single-layer ZrNCl supported on VN(100) | ML-r2SCAN+rVV10 | unrelaxed work of adhesion 0.54 J m⁻²